Q: What does ML-r²SCAN give for PdZr₆Ge₅ (Cmmm)?
A: The bulk modulus is 132 GPa.

Task: estimate the ML-r²SCAN result for the Sr₃In/amorphous HfSiO₄ interface (remark: a learned potential made the glass; this method failed a lab check).
Answer: effective work function 3.62 eV

Task: estimate the ML-r²SCAN result for Hg3Ca4Se6I2 (Cm).
Answer: shear modulus 10.2 GPa

Task: estimate the ML model of the study of adsorption in HSE06+D4 (starting from r2SCAN's structures) result for a (0 0 1)-oriented surface of NiGe₇ (Pmma).
Answer: adsorption energy of N by HSE06+D4 1.00 eV

Task: estimate the ML-r2SCAN with HSE06's shift result for amorphous hafnium yttrium lanthanum oxide (Y/(Hf+Y+La) = 0.17, La/(Hf+Y+La) = 0.06) (remark: a learned potential made the glass; this method failed a lab check).
Answer: predicted Tauc gap 5.50 eV

Q: What does ML-r²SCAN give for NiPdGe2 (P21/m)?
A: The phonon-limited resistivity at 300 K is 16.4 μΩ cm.

Q: What does ML-r²SCAN give for CuInSi2P4 (I-4)?
A: The electronic permittivity by r2SCAN is 11.2.

Task: estimate the ML-r2SCAN with HSE06's shift result for amorphous Mo44Zr29Cu27 oxide (remark: a learned potential made the glass; this method failed a lab check).
Answer: predicted Tauc gap 3.87 eV

Task: estimate the ML-GW (G0W0 from r2SCAN) result for ZnNa₂Rb₂P₂ (Ama2).
Answer: predicted band gap 2.02 eV

Q: What does ML-HSE06 give for a (0 0 1)-oriented surface of potassium lanthanum tetrafluoride (KLaF₄) (Pnma) (from the bulk band edges)?
A: The ionization energy is 8.48 eV.

Task: estimate the ML-r2SCAN+rVV10 result for amorphous (Zr₀.₆Hf₀.₄)O₂ (remark: a learned potential made the glass).
Answer: density 7.11 g/cm³

Q: What does ML-HSE06 give for Cs2LiAlH6 (P-3m1)?
A: The electronic permittivity is 3.03.

Q: What does ML-r2SCAN with HSE06 band edges give for a vacancy on the Ga sublattice in gallium(III) phosphate (GaPO₄) (P4̄3m) (in the growth that favours it most) (remark: further charges may be stable)?
A: The formation energy with Fermi level in mid gap is 4.53 eV.

Q: What does ML-DD-RSH-CAM with spin-orbit coupling give for ZrRuSe (F-43m)?
A: The predicted band gap is 0.94 eV.

Q: What does ML-r2SCAN+rVV10 give for Na(110) bonded to ZnTiO₃(0001) (remark: this method failed a lab check)?
A: The work of separation is 1.32 J/m².

Q: What does ML-r2SCAN+rVV10 give for amorphous gallium tin zinc oxide (Sn/(Ga+Sn+Zn) = 0.35, Zn/(Ga+Sn+Zn) = 0.21) (remark: a learned potential made the glass)?
A: The formation energy is -1.83 eV/atom.

Task: estimate the ML-r²SCAN result for an isolated Y solute atom in iridium (Ir) (Fm3̄m).
Answer: heat of solution from its element -0.72 eV

Task: estimate the ML-r2SCAN+rVV10 with HSE06 band edges result for Cd(0001) bonded to CeO₂(111).
Answer: electron barrier 0.84 eV

Task: estimate the ML-r2SCAN+rVV10 result for PdWN₄H₁₂O₄ (I4₁/amd).
Answer: shear modulus 8.5 GPa

Task: estimate the ML model of the study of a defect (r2SCAN, against HSE06's band edges) result for N substituting for O in U₂Tl₇KO₁₀ (Pm) (remark: further charges may be stable).
Answer: defect's formation energy in mid-gap, under the growth that favours it 3.11 eV

Q: What does ML-r2SCAN with HSE06 band edges give for a vacancy on the La sublattice in V₄La₄CaBaO₁₈ (P2₁) (in the growth that favours it most) (remark: further charges may be stable)?
A: The formation energy with Fermi level in mid gap is 2.71 eV.

Q: What does ML-r2SCAN with HSE06 band edges give for F substituting for O in lanthanum pyrosilicate (La₂Si₂O₇) (P1̄) (remark: further charges may be stable)?
A: The transition level above valence band (0/-1) is 5.24 eV.

Task: estimate the ML-r²SCAN result for C₁₀H₁₈N₄O₆ (P1̄).
Answer: mean electron mass 7.2 m_e

Q: What does ML-r2SCAN+rVV10 give for Mg₃LiSr₄Sb₅ (P4₂/mcm)?
A: The mean electron mass is 0.40 m_e.

Task: estimate the ML-r²SCAN result for amorphous Sr92Ge8 oxide (remark: a learned potential made the glass).
Answer: static dielectric constant 13.6

Q: What does ML-r²SCAN give for Zr–Ti–Ni glass (38 at.% Zr, 34 at.% Ti and 28 at.% Ni) (remark: a learned potential made the glass; the modulus is about 15% above a fully relaxed glass's)?
A: The Young's modulus is 80 GPa.

Task: estimate the ML-r2SCAN with HSE06's shift result for amorphous Al52Si30Bi10Ba8 oxide (remark: a learned potential made the glass; this method failed a lab check).
Answer: predicted Tauc gap 4.91 eV

Task: estimate the ML-r²SCAN result for PtCuAgIn (F-43m).
Answer: bulk modulus 143 GPa

Task: estimate the ML-r2SCAN with HSE06 band edges result for Li on K's site in K2Li2Zn3S5 (I-4) (in the growth that favours it most) (remark: further charges may be stable).
Answer: formation energy with Fermi level in mid gap 0.43 eV

Q: What does ML-vdW-DF3-opt2 give for Hg₂MgSe₃ (Cc)?
A: The energy of formation is -0.53 eV/atom.

Task: estimate the ML-r2SCAN+rVV10 result for amorphous magnesium yttrium oxide (Y/(Mg+Y) = 0.27) (remark: a learned potential made the glass).
Answer: density 3.74 g/cm³

Task: estimate the ML-r2SCAN+rVV10 result for Pa₂Y₃BS₁₁ (P1).
Answer: hole mass 2.12 m_e